Estimated by a model fitted to DFT

[ML-predicted r2SCAN+rVV10] I4̄2d MgGeAs₂ (100)/Fm3̄m SnF₃ (111): W_sep = 1.03 J m-2
[ML-predicted r2SCAN+rVV10] Fm3̄m PtIn₂ (111)/P6₃/mmc Ti₃SiC₂ (0001): W_sep = 2.99 J m-2
[ML-predicted r2SCAN+rVV10] I4/mcm Ta₂Ni (101)/I4/mcm CuAl₂ (110): W_sep = 4.1 J m-2
[ML-predicted r2SCAN+rVV10] I4₁/amd YSi₂ (001)/I4̄ Ni₃P (110): W_sep = 2.88 J m-2
[ML-predicted r2SCAN+rVV10] Pnma Ir₃Si₄ (100)/I4/mmm NbGa₃ (001): W_sep = 3.02 J m-2
[ML-predicted r2SCAN+rVV10] Fd-3m LaNi2(110) on P6/mmm LaCu2(10-11): W_sep = 2.35 J m-2
[ML-predicted r2SCAN+rVV10] Fm3̄m ScSb (100)/P6/mmm TiB₂ (0001): W_sep = 3.11 J m-2
[ML-predicted r2SCAN+rVV10] I4/m Ba2CaWO6(101) on Fm-3m Ba2MgWO6(111): W_sep = 2.9 J m-2